Surrogate-model predictions

## Li(110)/Ti-terminated CaTiO3(010) (orthorhombic perovskite type)
surrogate r2SCAN+rVV10 results
remark: this method failed a lab check: a work of adhesion's change between two substrates
ideal work of separation (W_sep): 1.91 J m-2

## hexagonal Ti2AlC(0001)/orthorhombic CaSO4(100) junction
surrogate r2SCAN+rVV10 results
remark: this method failed a lab check: work of separation
separation work: 1.08 J m-2